# ML estimates for materials that may not exist

[ML-r2SCAN meta-GGA] CdIn2Si4Sn (space group Cm, no. 8), neutral Si vacancy (VSi), Si-rich: formation energy E_f = 0.9 eV
[an ML model of a dielectric-dependent hybrid + spin-orbit coupling] β-(Al0.75In0.25)2O3/β-Al1.25In0.5Ga0.25O3 heterojunction grown on β-Al0.5Ga1.5O3(−201) (remark: this method failed a lab check): band offset CBM(β-Al1.25In0.5Ga0.25O3) − CBM(β-Al1.5In0.5O3) = -0.4 eV
[ML-HSE06 hybrid DFT] BaBiBS4 (space group C2/m), (001) surface, from the bulk band edges: ionization potential = 5.9 eV
[ML-r²SCAN+rVV10] amorphous Ga0.16Sb0.18Se0.66 (remark: a learned potential made the glass): elastic modulus = 23 GPa
[ML-r2SCAN meta-GGA] amorphous Fe0.68Ga0.08B0.24 (remark: a learned potential made the glass): formation energy = 0.0 eV atom⁻¹
[ML-r2SCAN meta-GGA] Co3Ga(110) slab (space group Fm-3m, no. 225): r²SCAN ΔE_ads(S) = -2.2 eV
[ML-HSE06 + spin-orbit coupling] In0.125Al0.875As0.875P0.125/InAs0.375P0.625 on InP(001) (remark: this method failed a lab check): band offset VBM(In0.125Al0.875As0.875P0.125) − VBM(InAs0.375P0.625) = -0.2 eV
[ML-r²SCAN+rVV10] film of fcc Pt(100) on hexagonal NbN(10-10) (remark: this method failed a lab check): separation work = 2.8 J/m^2